Estimated by a model fitted to DFT

monoclinic HfO2 in P21/c, nearest-neighbor pair of substitutional nitrogen on the oxygen sublattice and a N_O substitution by ML-predicted HSE06 => binding energy of the neutral pair 1.63 eV
4H-SiC, Sc on Si's site next to interstitial H by ML-predicted HSE06 => charge-conserving binding energy for Sc_Si(-1) + H_i(+1) → Sc_Si–H_i(0) 1.69 eV